* trigonal Zr₂Mn₉Ir₁₀Rh₃₉ (space group #156): ML-r²SCAN ħω_p (intraband, unscreened) 3.51 eV
* tetragonal BaAu₃Ga (space group #129): ML-r²SCAN ħω_p (intraband, unscreened) 4.14 eV
* trigonal Hf₁₀Ge₇ (space group #162): ML-r²SCAN ħω_p (intraband, unscreened) 2.66 eV
* orthorhombic Pr₄AgGeO (space group #63): ML-r²SCAN ħω_p (intraband, unscreened) 1.93 eV
* trigonal Zr₂Ni₃CuIn₂ (space group #156): ML-r²SCAN ħω_p (intraband, unscreened) 3.45 eV
* Co9Mo5Pd9Pt4 (space group Cmcm): ML-r²SCAN ħω_p (intraband, unscreened) 3.11 eV
* ThMoSi2 (space group R3m): ML-r²SCAN ħω_p (intraband, unscreened) 2.85 eV
* tetragonal YPtAl₆ (space group #123): ML-r²SCAN ħω_p (intraband, unscreened) 4.30 eV
* rhombohedral LaMgGa₃ (space group #148): ML-r²SCAN ħω_p (intraband, unscreened) 3.35 eV
* orthorhombic YbAuIn₂ (space group #63): ML-r²SCAN ħω_p (intraband, unscreened) 3.84 eV
* orthorhombic Sc₂Ni₈Pd (space group #71): ML-r²SCAN ħω_p (intraband, unscreened) 3.22 eV
* orthorhombic Sb₂Al (space group #62): ML-r²SCAN ħω_p (intraband, unscreened) 3.41 eV
* monoclinic Cu₈AgY₂ (space group #12): ML-r²SCAN ħω_p (intraband, unscreened) 4.44 eV
* YLaGe (space group Pnma): ML-r²SCAN ħω_p (intraband, unscreened) 1.72 eV
* trigonal Ce₂Pt₆Al (space group #164): ML-r²SCAN ħω_p (intraband, unscreened) 2.96 eV
* trigonal Sc₃NiPt₂ (space group #164): ML-r²SCAN ħω_p (intraband, unscreened) 5.85 eV
* Ba5Ni3 (space group Cmmm): ML-r²SCAN ħω_p (intraband, unscreened) 2.01 eV
* tetragonal Ag₃MgAl₁₂ (space group #123): ML-r²SCAN ħω_p (intraband, unscreened) 9.00 eV
* tetragonal Ag₂ZnLa (space group #99): ML-r²SCAN ħω_p (intraband, unscreened) 4.60 eV
* YTi2C (space group Pbam): ML-r²SCAN ħω_p (intraband, unscreened) 2.14 eV
* tetragonal Pt₁₂Pd₃Bi (space group #123): ML-r²SCAN ħω_p (intraband, unscreened) 3.79 eV
* monoclinic Ca₂VGePd₃ (space group #12): ML-r²SCAN ħω_p (intraband, unscreened) 2.40 eV
* tetragonal MgCaRh₂P₂ (space group #115): ML-r²SCAN ħω_p (intraband, unscreened) 4.23 eV
* Ba2Pd3InGe4 (space group P-4m2): ML-r²SCAN ħω_p (intraband, unscreened) 4.31 eV